Neither calculated nor measured, every value below is a machine-learned model's estimate of what the named method would find. Some random noise has been added.

The estimated r2SCAN meta-GGA interfacial work of separation (both surfaces relaxed, impurity retained by the one that binds it more strongly) for a layer of Au(111) on a substrate of TaSi2(11-21) with Cr at a dose of 1.0e15 cm^-2 sandwiched between them (remark: not checked against measurements) is 2.71 J m⁻².
System: the Ni(001)/TiO2-terminated SrTiO3(001) junction incorporating a sheet density of 5.3e14 N atoms per cm² (remark: this method failed a lab check: a work of adhesion's change between two substrates); functional: estimated r2SCAN+rVV10; film-substrate work of separation (including relaxation, with the impurity remaining on the surface where it is more stable): 0.9 J m⁻².
The relaxed work of separation that estimated r2SCAN meta-GGA assigns to an overlayer of Bi(0001) on WO3(-101) with 1/2 ML of O at the buried interface (remark: not checked against measurements) is 0.07 J m⁻².
System: Nb(110) in contact with N-terminated Ta2N(-12-11) across an interface containing P at 1 monolayer coverage (remark: this method has passed no lab check, and failed one on pairs that react); functional: estimated r2SCAN+rVV10; relaxed separation energy per unit area: 2.1 J m⁻².
When the Pt(111)/Pt-terminated PtCoO2(0001) stack with 2.1 atoms/nm² of C between the layers (remark: this method has passed no lab check, and failed one on pairs that react) is treated with estimated r2SCAN+rVV10, the relaxed work of separation (impurity left on the energetically preferred surface) is about 4.6 J m⁻².
Note on Co(0001)/CeO2(111) with N at an areal density of 13.1 nm^-2 between film and substrate (remark: not checked against measurements): separation energy per unit area (after relaxation, impurity kept on the side that minimizes the energy) with estimated r2SCAN meta-GGA is 0.7 J m⁻².
Entry for Ta(110) on MoN(10-10) with 6.2e14 atoms/cm² of C trapped beneath the film (remark: this method has passed no lab check, and failed one on pairs that react): estimated r2SCAN+rVV10 relaxed interfacial work of separation = 2.68 J m⁻².
Estimated r2SCAN meta-GGA puts the relaxed separation energy per unit area for the interface between Cr(110) and PbWO4(101) containing 2.8 atoms/nm² of N (remark: not checked against measurements) at 0.76 J m⁻².
Estimated r2SCAN meta-GGA | a film of W(110) on Ti5Si3(10-10) with 12.5 Cl atoms per square nanometre at the interface (remark: not checked against measurements) | relaxed interfacial work of separation | 2.03 J m⁻²
